Approximate values from a learned model for real and hypothetical materials.

ML-r2SCAN+rVV10 run on amorphous Si76W24 oxynitride with 34% N (remark: a learned potential made the glass) finished: density = 4.08 g/cm³
ML-PBEsol + SOC run on BaTa21Ge8 (space group Pm) finished: resistivity at 300 K = 140 μΩ cm
ML-r2SCAN+rVV10 with HSE06 band edges run on Pd(001) coating on Li₂O(111) finished: electron barrier = 4.75 eV
ML-r2SCAN+U and HSE06 run on C4H8N2NiO6 (space group Iba2) finished: electronic permittivity = 2.49
ML-HSE06 run on K₂Sn₂Se₃ (space group No. 198) finished: estimated band gap = 2.16 eV
ML-HSE06 run on Sr3P4 (space group Fdd2), Ge on P's site (remark: further charges may be stable) finished: transition level above valence band (0/-1) = 0.79 eV
an ML model of a dielectric-dependent hybrid + SOC run on BaTiO₃/Sr₀.₅Ca₀.₅ZrO₃ heterostructure grown on LaAlO₃(001) (remark: this method failed a lab check) finished: hole barrier from the first layer into the second = 0.77 eV
ML-r2SCAN+rVV10 with HSE06 band edges run on NbAs(001)/AlN(101̄0) interface, coincidence cell 3 (remark: this method failed a lab check) finished: electron barrier = 2.60 eV
an ML model of a dielectric-dependent hybrid + SOC run on PbTiO₃/K₀.₅Ag₀.₅Ta₀.₅Nb₀.₅O₃ heterostructure grown on NdScO₃(001) (remark: this method failed a lab check) finished: hole barrier from the first layer into the second = 0.80 eV
ML-r²SCAN run on Ti4Si4BiSb3 (space group P4/nmm) finished: bulk modulus = 104 GPa
ML-r2SCAN+rVV10 run on ordered Mg₀.₂₅Cd₀.₇₅Se (space group No. 215), Cd_Mg + Mg_Cd antisite pair, charge: 0 finished: energy to exchange two nearby atoms = 0.00 eV
ML-r2SCAN+rVV10 run on CsAgUTe3 (space group Cmcm) finished: mean lattice thermal conductivity with one isotope of each element at 300 K by the Boltzmann equation in r2SCAN = 1.22 W/(m K)
ML-r2SCAN+D3 run on amorphous Si32Sb22Se46 (remark: a learned potential made the glass) finished: formation energy = -0.17 eV/atom
ML-r²SCAN run on Ti4MgC2N (space group P63mc) finished: bulk modulus = 154 GPa
ML-r²SCAN run on Be₁₅VS₁₆ (space group No. 160), neutral vacancy on the S sublattice (v_S), S-rich conditions finished: formation energy = 4.67 eV
ML-r2SCAN+rVV10 run on monolayer arsenene on Sc(10-10) finished: unrelaxed work of separation = 5.82 J/m²